Compound  Symmetry  System  Theory  Result
Mg₃Ta₃Ge₂BiO₁₆  Pc, monoclinic  temperature: 300  ML-r2SCAN  isotopically pure average lattice thermal conductivity at room temperature (r2SCAN, BTE) 2.71 W m-1 K-1
Sr₂CuPtO₄  P2/m, monoclinic  at 300 K  ML-r2SCAN  κ_lat without phonon-isotope scattering 7.9 W m-1 K-1
Ga3CoSe5  R3m  at 300 K  ML-r2SCAN+rVV10  κ_lat without phonon-isotope scattering 7.3 W m-1 K-1
CuGe₄AlS₈  P-42m, tetragonal  at 300 K  ML-r2SCAN+rVV10  κ_lat without phonon-isotope scattering 4.6 W m-1 K-1
CsPaN₂  I-42d, tetragonal  at 300 K  ML-r2SCAN  κ_lat without phonon-isotope scattering 4.2 W m-1 K-1
Tl₂PaTe₃  C2/m, monoclinic  at 300 K  ML-r2SCAN+rVV10  κ_lat without phonon-isotope scattering 0.80 W m-1 K-1
ScAlIrO6  P-31c  at 300 K  ML-r2SCAN  κ_lat without phonon-isotope scattering 11.0 W m-1 K-1
Cu₂SiF₆  Pnnm, orthorhombic  at 300 K  ML-r2SCAN  κ_lat without phonon-isotope scattering 1.16 W m-1 K-1